ML-r²SCAN predicts that AlPd4Sb (Pnma) has a shear elastic modulus of 36.6 GPa.

ML-r2SCAN+rVV10 gives ZnCdCuTe3 (Cm) a shear elastic modulus of 13.4 GPa.

ML-r2SCAN+rVV10 predicts that CaTl2As4S4 (P-3m1) has a shear elastic modulus of 15.8 GPa.

ML-r²SCAN predicts that Sc6Pd3Se2S7N (Cmmm) has a shear elastic modulus of 37.6 GPa.

ML-r²SCAN gives Ga2Ir2NiGe2 (I-4) a shear elastic modulus of 43.5 GPa.

ML-r2SCAN+rVV10 predicts that ScNiSn (P-62m) has a shear elastic modulus of 65 GPa.

ML-r2SCAN+rVV10 gives GaLa4PS2 (P2/m) a shear elastic modulus of 37.3 GPa.

ML-r²SCAN gives Zn4Zr3HfBa2O14 (P-3m1) a shear elastic modulus of 64 GPa.

ML-GGA-PBEsol gives SrAl3Cu2 (P6/mmm) a shear elastic modulus of 55 GPa.

ML-r2SCAN+rVV10 predicts that GaInRh2 (Fm-3m) has a shear elastic modulus of 61 GPa.

ML-r²SCAN predicts that Al3Mg5CaNa3P8 (P1) has a shear elastic modulus of 31.3 GPa.

ML-r2SCAN+U predicts that Sn2CoO5 (Cmc21) has a shear elastic modulus of 65 GPa.